Within ML-r2SCAN+rVV10, monoclinic SbAlSe₃ (P2₁/m) is found to have a G-modulus of 13.6 GPa.

Within ML-r²SCAN, orthorhombic Sr₁₈LaMg₁₇In₃Rh (Cmcm) is found to have a formation energy from the elements of -0.15 eV/atom.

Within ML-r2SCAN with HSE06 band edges, a Se interstitial in tetragonal copper aluminum diselenide (CuAlSe₂) (I-42d) (remark: further charges may be stable) is found to have an E(+/0) - E_VBM of 0.29 eV.

Within ML-r2SCAN with hybrid band edges, a-Ti₀.₆La₀.₄O₁.₁N₀.₄₇/4H-SiC (remark: a learned potential made the glass; this method failed a lab check) is found to have a ΔEc (Ti₀.₆La₀.₄O₁.₁N₀.₄₇ relative to 4H-SiC) of -0.46 eV.

Within ML-r2SCAN+rVV10 with HSE06 band edges, the Cu₃AsS₄ (110)/Bi₂Te₃ (0001) heterojunction is found to have a barrier height for holes going from Cu₃AsS₄ to Bi₂Te₃ of 0.12 eV.

Within ML-r²SCAN, tetragonal CrMg₂GeN (P-4m2) is found to have a ħω_p of 3.95 eV.

the RbMnF₃ (100)/monoclinic BiVO₄ (110) heterojunction, lattice match 4 was studied in ML-r2SCAN+rVV10 with HSE06 band edges, where its barrier height for holes going from RbMnF₃ to BiVO₄ equals 0.34 eV.

A neutral N vacancy in LuTi7N8 (Fm-3m) (N-rich) was studied in ML-r²SCAN, where its formation energy equals 3.05 eV.

cubic LiZn₂Al (Fm-3m) was studied in ML-r²SCAN, where its G-modulus equals 32.3 GPa.

triclinic Te₁₂H₉CdN₃O₄ (P-1) was studied in ML-r2SCAN+rVV10, where its electron effective mass equals 0.74 m₀.

Within ML-r²SCAN, the (101) orthorhombic RuSn surface (Pnma) is found to have a vacuum work function of 4.58 eV.

amorphous Ti66La28Zr6 oxynitride with 50% N was studied in ML-r2SCAN+rVV10 (remark: a learned potential made the glass), where its formation energy per atom equals -2.56 eV/atom.

hexagonal Ga₂Os₃Si (P6₃/mmc) was studied in ML-r²SCAN, where its formation energy from the elements equals -0.03 eV/atom.

Hf₀.₆₆Si₀.₂₇Al₀.₀₇O₀.₇₈₆N₀.₇₈₆ glass was studied in ML-r2SCAN with HSE06's shift (remark: a learned potential made the glass; this method failed a lab check), where its estimated Eg (Tauc) equals 3.62 eV.

Within ML-r²SCAN, monoclinic SrRh₃Bi₂ (C2/m) is found to have a formation energy from the elements of -0.36 eV/atom.

amorphous Ge7Si6S87 was studied in ML-r2SCAN+D3 (remark: a learned potential made the glass), where its formation energy per atom equals -0.13 eV/atom.

triclinic YMg₂AlPd₆ (P1) was studied in ML-r²SCAN, where its ρ(300 K) equals 13.6 μΩ-cm.

Within an ML model of a learned potential, Ga₁₉Ge₂₁As₁₁Se₂₃S₂₆ glass is found to have a ρ_mass of 4.14 g cm⁻³.

tetragonal NbZn₆FeNi₁₉Ag (I-4m2) was studied in ML-r²SCAN, where its bulk modulus B0 equals 191 GPa.

Within ML-r2SCAN+rVV10, P-421c Pd4Se(001) on Fm-3m HfN(100) (remark: this method failed a lab check) is found to have a work of separation per unit area of 3.58 J/m².

Ge₁₀Si₅₆Se₃₄ glass was studied in ML-r2SCAN+rVV10 (remark: a learned potential made the glass), where its mass density ρm equals 3.44 g cm⁻³.

Within ML-HSE06, monoclinic Ca₂CuRh₂Sn₃ (Cm) is found to have an estimated bandgap of 0.00 eV.

monoclinic Ca₃ZrN₂ (C2/m) was studied in ML-r2SCAN+rVV10, where its formation energy from the elements equals -1.11 eV/atom.

Nb₂Se/Si (100) was studied in ML-r2SCAN with HSE06 band edges (remark: this method failed a lab check), where its n-SBH equals 0.42 eV.